Machine-learning estimates for known or invented materials

SrLaAuZn (F4̄3m) by ML-r²SCAN => energy of formation -0.52 eV per atom
rock-salt YO, (311) surface plane by ML-r2SCAN+rVV10 => work function 2.91 eV
CdMn₃S₄ (P1̄) by ML-r²SCAN (remark: without LO-TO splitting) => top optical phonon 306 cm⁻¹
amorphous Si84Nb10B6 oxide by ML-r2SCAN+rVV10 (remark: a learned potential made the glass) => formation energy -2.93 eV/atom
Ti₃CN (R3m), (011̄5) surface plane by ML-r²SCAN => work function 3.61 eV
crystalline Pt₃W/amorphous HfO₂ stack, interfacial oxygen 2 nm⁻² by ML-r²SCAN (remark: a learned potential made the glass; this method failed a lab check) => effective work function 5.02 eV
amorphous B36Al33Hf31 oxynitride with 50% N by ML-r²SCAN (remark: a learned potential made the glass) => static dielectric constant 12.4
amorphous SiO₂/HfO₂ stack with an oxide layer whose cations are 50% radium and 50% zirconium by ML-r²SCAN (remark: a learned potential made the glass; this method failed a lab check; the HfO2 is largely crystalline) => threshold shift -0.739 V
TiPd₂Si₂ (I4/mmm), (103) surface plane by ML-r²SCAN => surface energy 1.30 J/m²
Na₅₃N₁₈H (P3m1) by ML-HSE06 => energy of formation 0.09 eV per atom
MnPt₃Cu₄ (Immm), (001) surface plane by an ML model of the study of adsorption in HSE06+D4 (starting from r2SCAN+rVV10's structures) => adsorption energy of O by HSE06+D4 0.81 eV
MnCoAl (P4₂/mnm) by ML-HSE06 => estimated band gap 0.00 eV
CsTa5Cu2B2S12 (P-1) by ML-r²SCAN => bulk modulus 40.6 GPa
YScIn₂Se₆ (R3), at 300 K by ML-r2SCAN+rVV10 => isotopically pure lattice thermal conductivity 1.56 W/(m K)
Bi₄Te₂PdSe (F4̄3m) by ML-r2SCAN+rVV10 => bulk modulus 55 GPa
C₇FP (P6̄m2), (213̄1) surface plane by ML-r²SCAN => surface energy 1.06 J/m²